Rough figures, taken from calculations and perturbed at random

With approximate HSE06, we obtain for Sn at a Ga site paired with an O interstitial in crystalline InGaZnO4, with Ga and Zn ordered in rows (remark: Sn_Ga–O_i(+1) is lower with its parts further apart) a binding energy (positive if they attract) (Sn_Ga(+1) + O_i(0) → Sn_Ga–O_i(+1)) of 0.01 eV. Calculations on Ti in interstitial configuration [+2] in WSe2 (space group P63/mmc) (bulk 2H, unpaired electrons: 2) with approximate HSE06 (remark: r2SCAN's barrier changed by -0.13 eV from the smaller supercell to the larger, so it may not be converged in the cell's size) yield a diffusion barrier (within the (0 0 1) plane) of 0.85 eV. With approximate r2SCAN, we obtain for the +1 state of Cr(i) in CdTe (zinc-blende, unpaired electrons: 5) (remark: The lowest form's or the saddle's largest moves, in the smaller cell and then in HSE06, add up to over 0.8 Å, so HSE06's value is less sure) a kinetic barrier to long-range diffusion (in all three dimensions) of 0.26 eV. Calculations on the nearest-neighbour pair of a single Zr atom replacing Al and the Al vacancy in wurtzite AlN with approximate HSE06 (remark: v_Al can rearrange into a lower defect) yield a complex binding energy, Zr_Al(+1) + v_Al(0) → Zr_Al–v_Al(+1) of 0.57 eV. Calculations on O on S's site next to interstitial H in 2H-MoS2 (space group P63/mmc) with approximate HSE06 yield a ε(+1/0) − E_V of 0.77 eV. Calculations on the 1NN complex of the Sn_Ga substitutional defect with a single F atom replacing O in β-Ga2O3 with approximate HSE06 yield a complex binding energy for total charge +2 of -0.72 eV. With approximate HSE06, we obtain for a complex of substitutional La on the Zr sublattice and N on the O site in baddeleyite (ZrO2) a +3/+1 transition level relative to the CBM (downward) of 3.91 eV. With approximate HSE06, we obtain for an O atom occupying an As site next to Si at a Ga site in zinc-blende GaAs an energy of the +2/0 transition above the valence band top of 0.1 eV. With approximate HSE06, we obtain for the first-neighbour pair formed by Si substituting for Hf and N on the O sublattice in monoclinic HfO2 a transition level for +3/+2 relative to the VBM of 2.28 eV. Calculations on a single O vacancy paired with Si substituting for Al at nearest-neighbour distance in theta-Al2O3 with approximate HSE06 (remark: Si_Al–v_O(+3) has rearranged away from the named sites) yield a +3/+1 level, VBM-referenced of 3.04 eV. With approximate HSE06, we obtain for a complex of a Si atom occupying a Ge site and a H interstitial in α-quartz GeO2 (space group P3121) (remark: the host may rearrange around Si_Ge–H_i(-1)) a transition level for +1/-1 relative to the VBM of 5.35 eV. Calculations on a Sb atom occupying a Sn site beside an Al_Sn substitution in rutile SnO2 (space group P42/mnm) with approximate HSE06 yield a thermodynamic charge transition level (+1/0) from the valence band of 0.73 eV. Calculations on Pt migration by the interstitial mechanism in SnO (space group P4/nmm) (tetragonal, charge 0) with approximate r2SCAN yield an activation energy for migration (within the (0 0 1) plane) of 0.39 eV. Calculations on Cd substituting for Ga next to a missing Ga atom in wurtzite GaN (space group P63mc) with approximate HSE06 (remark: Cd_Ga–v_Ga can rearrange into a lower defect) yield a (-2/-3) level measured from the valence band maximum of 2.57 eV. Calculations on the Al_C-C_i pair in C (space group Fd-3m) with approximate HSE06 (remark: the host may rearrange around Al_C–C_i(-3)) yield a charge-conserving binding energy for Al_C(-1) + C_i(-2) → Al_C–C_i(-3) of 2.65 eV. Calculations on S migration by the vacancy mechanism in MgO (space group Fm-3m) (rock-salt, on O's site, paired with a vacancy of O, charge 0) with approximate r2SCAN yield a kinetic barrier to long-range diffusion (in all three dimensions) of 5.12 eV. With approximate HSE06, we obtain for B vacancy in cubic BAs (remark: at or just beyond a band edge in HSE06) a E_C − ε(+1/0) of 2.15 eV. Calculations on calcium replacing an yttrium atom in cubic Y2O3 (space group Ia-3) with approximate HSE06 (remark: the host may rearrange around Ca_Y(+1)) yield a distance of the +1/0 level below the conduction band of 4.84 eV. With approximate HSE06, we obtain for the N_Si-Ni_i pair in silicon (remark: the host may rearrange around N_Si–Ni_i(0)) a +1/0 level, VBM-referenced of -0.22 eV. With approximate HSE06, we obtain for the Ge_In-N_O pair in bixbyite In2O3 a binding energy (positive if they attract) (Ge_In(+1) + N_O(+2) → Ge_In–N_O(+3)) of 1.07 eV. Calculations on a Ge atom occupying a La site in hexagonal La2O3 with approximate HSE06 yield a transition level above valence band (+1/-1) of 3.85 eV. Calculations on the 1NN complex of one Na atom in place of a host Sr atom with Sc at a site normally held by Ti in tetragonal SrTiO3 with approximate HSE06 (remark: sensitive to the host's soft mode; the perfect host can distort, which the reference lacks; the host may rearrange around Na_Sr–Sc_Ti(0)) yield a transition level below conduction band (0/-2) of 3.25 eV. With approximate HSE06, we obtain for a P vacancy beside a N atom occupying a P site in zinc-blende InP a complex binding energy with E_F at the valence band's top of 0.37 eV. Calculations on the N_i defect adjacent to C on the Si sublattice in 4H-SiC (space group P63mc) with approximate HSE06 (remark: the host may rearrange around C_Si–N_i(+3); C_Si–N_i(+2) can rearrange into a lower defect; the host may rearrange around C_Si–N_i(+2); C_Si–N_i can rearrange into a lower defect) yield a E(+3/+2) − E_VBM of 0.42 eV. Calculations on palladium migration by the interstitial mechanism in ZnTe (space group F-43m) (zinc-blende, charge 0) with approximate HSE06 yield an energy barrier for diffusion (excluding formation) (in all three dimensions) of 0.11 eV. With approximate HSE06, we obtain for the nearest-neighbour configuration of Ag at a site normally held by Zn and one Li atom in an interstitial position in wurtzite ZnO a binding energy of the pair in charge state +1 of 0.31 eV. Calculations on a nearest-neighbor pair of yttrium in place of one zirconium atom and carbon replacing an oxygen atom in HfZrO4 (space group Pc) (an ordered alloy) with approximate HSE06 (remark: the host may rearrange around C_O–Y_Zr(+3); the host may rearrange around C_O(+4)) yield an energy gain upon C_O(+4) + Y_Zr(-1) → C_O–Y_Zr(+3) of 0.56 eV. Calculations on a nearest-neighbor pair of the Ca vacancy and Na in place of one Ca atom in CaF2 (space group Fm-3m) with approximate HSE06 (remark: Na_Ca–v_Ca(-3) may not be converged) yield a complex binding energy with E_F at the conduction band's bottom of -1.15 eV. With approximate r2SCAN meta-GGA, we obtain for vanadium hopping between interstitial positions in bulk 2H-tungsten(IV) sulfide (space group P63/mmc) (doubly positive, unpaired electrons: 3) (remark: r2SCAN's barrier changed by -0.15 eV from the smaller supercell to the larger, so it may not be converged in the cell's size) a migration barrier within the (0 0 1) plane of 1.78 eV. Calculations on Hf_Ga with a neighbouring V_Ga [-2] in zinc-blende GaP with approximate r2SCAN yield a migration barrier (in all three dimensions) of 2.19 eV. With approximate HSE06, we obtain for a nearest-neighbor pair of a vacancy on the O site and Nb at a Ti site in rutile TiO2 (remark: sensitive to the host's soft mode; Nb_Ti–v_O(+3) may not be converged) a binding energy (positive if they attract) (Nb_Ti(+1) + v_O(+2) → Nb_Ti–v_O(+3)) of 0.05 eV.